InSi8Zn2 [Imm2] by ML-DFT (r2SCAN) → resistivity times mean free path along best axis 18.2 ×10⁻¹⁶ Ω m²
K2Pt(111) with a Ta5Si3(110) overlayer by ML-r²SCAN+rVV10 with HSE06 band edges (remark: this method failed a lab check) → hole barrier 2.07 eV
AgBr3Rb2 [Pnma] by ML-DFT (r2SCAN) → r2SCAN gap without the coupling 3.19 eV
CsKBa2GdLuF12 [P2/c] by ML-r²SCAN shifted to the HSE06 gap → birefringence at 589 nm 0.0057
BrInO4Te [P-1], T = 300 K by ML-DFT (r2SCAN) → lattice thermal conductivity in 100 nm grains 1.34 W/(m K)
Ag2Pd8S [Imm2] by ML-DFT (r2SCAN) → reflectance (550 nm) 55.9 %
BaRhAs [P213] by ML-r²SCAN+rVV10 → interband ε2 (0.75 eV) 25.6
As2Ca2Sr [P-3m1] by ML-r²SCAN+rVV10 → vibrational free energy (1000 K) -433 meV/atom
LaTa2Nb2 [R-3m] by ML-DFT (r2SCAN) → mean interband ε2 from 800 to 2500 nm 53.9
FeMgO6Te2 [P-1], T = 300 K by ML-r²SCAN+U → heat capacity weighted anharmonic linewidth percent of frequency 2.91
AgCeO6Sr2 [P2_1/c] by ML-DFT (r2SCAN) → transverse sound speed 2.79 km/s
LaCoN2 [I-42d] by ML-DFT (r2SCAN) → cohesive energy 5.20 eV/atom
Br4KNaTl2 [P2/m] by ML-hybrid DFT (HSE06) → estimated least direct gap 3.78 eV
Sc4PtSe2 [I4/mmm] by ML-DFT (r2SCAN) → Young's modulus 110 GPa
MnS3Y4 [Cmmm] by ML-DFT (r2SCAN) → density 4.70 g/cm³
Br3NpO [P4_2/mnm] by ML-r²SCAN+rVV10 → electron density of states mass 10.8 m_e
Ba3Cl10DyLi3O [Ima2] by ML-DFT (r2SCAN) → universal anisotropy index 0.186
CsYSe2 [R-3m] by ML-r²SCAN + spin-orbit coupling → r2SCAN gap with the coupling 2.07 eV
In2RhV6 [P-62m] by ML-DFT (r2SCAN) → width of hyperbolic range 0.000 eV
LiBr(110) with a Mg(0001) overlayer by ML-r²SCAN+rVV10 → shortest distance across 2.92 Å
Nb3WZr [Cmcm] by ML-DFT (r2SCAN) → plasmonic quality −ε1/ε2 at 633 nm 0.21
Au2BaY [P4/mmm] by ML-DFT (r2SCAN) → interband ε2 (1.5 eV) 8.6
Ga7La5O21Y2 [R3] by ML-r²SCAN, of the electrons alone, at long wavelengths → refractive index 2.10
Mn3O24P6V [R3] by ML-DFT (r2SCAN) → states at Fermi level 0.345 per eV per atom